Properties predicted by machine learning:

When a Mg_Y center in YOF (R-3m, no. 166) (defect formation energy minimized over growth conditions) is calculated with ML-r²SCAN with HSE06 band edges (remark: further charges may be stable), the formation energy with Fermi level in mid gap is 0.6 eV.